{"formula": "potassium aluminum silver hydride K9Al2Ag3H18", "sg": "Pmn21", "xc": "ML-r2SCAN shifted to the HSE06 gap", "static electronic birefringence": 0.0117}
{"formula": "PbRa3I3ClF4", "sg": "P1", "xc": "ML-r2SCAN+rVV10 shifted to the HSE06 gap", "static electronic birefringence": 0.055}
{"formula": "Mg3TeO4Br2", "sg": "P-42m", "xc": "ML-r2SCAN shifted to the HSE06 gap", "static electronic birefringence": 0.092}
{"formula": "Ba2Sr2As2O", "sg": "Imm2", "xc": "ML-r2SCAN+rVV10 shifted to the HSE06 gap", "static electronic birefringence": 0.134}